# Values estimated by a neural network for materials that may not exist (not simulated directly)

compound, functional, remark, ΦBn [eV]
single-layer WSe₂ on a TaN (110) electrode, ML-r2SCAN+rVV10 with HSE06 band edges, this method failed a lab check, 0.54
single-layer h-BN on a NiSi₂ (111) electrode, ML-r2SCAN+rVV10 with HSE06 band edges, this method failed a lab check, 3.20
monolayer PbI2 on Pd(111), ML-r2SCAN+rVV10 with HSE06 band edges, this method failed a lab check, 0.66
single-layer GaTe on a Pd (111) electrode, ML-r2SCAN+rVV10 with HSE06 band edges, this method failed a lab check, 0.97
monolayer MoS2 on 1T-TaS2, ML-r2SCAN+rVV10 with HSE06 band edges, this method failed a lab check, 1.06
single-layer ZrS₂ on a Ni (111) electrode, ML-r2SCAN+rVV10 with HSE06 band edges, this method failed a lab check, 0.47
single-layer SnSe₂ on a Td-WTe₂ electrode, ML-r2SCAN+rVV10 with HSE06 band edges, this method failed a lab check, 0.21
monolayer PtSe2 on HfTe2, ML-r2SCAN+rVV10 with HSE06 band edges, this method failed a lab check, 0.80